Estimates from a network trained on simulations for known or invented materials (not calculations).

monolayer WSi2N4 on Pd(110); ML-r²SCAN+rVV10; ideal work of separation (unrelaxed) 0.8 J/m²
(WO₃)₀.₈₈(TiO₂)₀.₁₂ glass; ML-r2SCAN (remark: a learned potential made the glass); DC dielectric constant 13
Eu₂ZnSn₃ (#194); ML-r2SCAN; estimated band gap 0.0 eV
scandium pyrosilicate (#227), point defect Si_Sc; ML-HSE06 (remark: further charges may be stable); acceptor ionization energy (0/1-) 5.4 eV
a-Hf₀.₅Zr₀.₅O₁.₄₅N₀.₃₆/GaN heterojunction; ML-r²SCAN with hybrid band edges (remark: a learned potential made the glass; this method failed a lab check); ΔEc (Hf₀.₅Zr₀.₅O₁.₄₅N₀.₃₆ relative to GaN) 1.0 eV
SrFe3Cu3SnF22 (C2221); ML-r²SCAN+U and HSE06; ion-clamped dielectric constant 2.7
(TiO₂)₀.₅₈(Nb₂O₅)₀.₁₅₄(GeO₂)₀.₁₈₅(La₂O₃)₀.₀₈ glass; ML-r²SCAN+rVV10 (remark: a learned potential made the glass); formation energy -3.0 eV/atom
Cu(001)/Na₂O(110) interface; ML-r²SCAN+rVV10 with HSE06 band edges; Schottky barrier Φn 0.8 eV
TiAl(101)/SnO₂(101) interface; ML-r²SCAN+rVV10 with HSE06 band edges; Schottky barrier Φn -0.4 eV
C20H24N2O10 (P-1), interstitial N; ML-DD-RSH-CAM (remark: further charges may be stable); transition level ε(1+/0) measured from the VBM 2.2 eV
Cu₂GaBS₄ (#82); ML-r2SCAN; ion-clamped dielectric constant (r²SCAN) 7.5
TlV on a-HfO₂; ML-r2SCAN (remark: a learned potential made the glass; this method failed a lab check); eWF 3.9 eV
Mg₂OS (#59); ML-r2SCAN; ε(0) 14
cubic ZnSe(100)/orthorhombic SrSnO₃(010); ML-r²SCAN+rVV10 with HSE06 band edges; ΔEv (ZnSe relative to SrSnO₃) 1.3 eV
Zn₂SnGeN₄ (#7), (010) facet; ML-r²SCAN+rVV10; E_surf 1.9 J/m²
Ag (P63/mmc), dilute Ru solute; ML-r2SCAN; solution energy relative to the elemental solute 2.0 eV
Pa₃Al₄V₃In₂O₂₄ (#2); ML-HSE06, on the structure from r²SCAN+U; ion-clamped dielectric constant 4.0
(ZnO)₀.₈₄(CaO)₀.₁₆ glass; ML-r²SCAN+rVV10 (remark: a learned potential made the glass); density 5.0 g cm⁻³
GeSi₂Se₆ (#15), (110) facet, from the bulk band edges; ML-r²SCAN+rVV10; ionization potential (IP) 5.8 eV
R-3m AgScO2(01-12) on Fm-3m SrO(100); ML-r²SCAN+rVV10 with HSE06 band edges; ΔEv (AgScO₂ relative to SrO) 0.2 eV
Hf₀.₆₉Sr₀.₁₉Si₀.₁₂O₁.₃₈₅N₀.₂₈₄ glass; ML-r²SCAN+rVV10 (remark: a learned potential made the glass); density 7.7 g cm⁻³
Cs₆Ta₃AsCl₃O₇F₁₃ (#5); ML-r²SCAN+rVV10; ΔEf -2.9 eV/atom
Rb₂B₁₀O₁₄(OH)₄·H₂O (#2); ML-HSE06; estimated band gap 7.5 eV
lanthanum fluoroselenide (#194), point defect Cl_Se; ML-HSE06 (remark: further charges may be stable); transition level ε(1+/0) measured from the VBM 2.6 eV